Machine-learning estimates, not calculations

1. HfO2 (space group Pca21), complex of a tungsten atom occupying a hafnium site and an extra, interstitial hydrogen atom: ML-estimated HSE06 pair binding energy (W_Hf(+1) + H_i(-1) → W_Hf–H_i(0)) 1.01 eV
2. HfSiO4 (space group I41/amd), Zr substituting for Hf in the first coordination shell of La on the Si sublattice: surrogate HSE06 binding energy (positive if they attract) (La_Si(-1) + Zr_Hf(0) → La_Si–Zr_Hf(-1)) 0.17 eV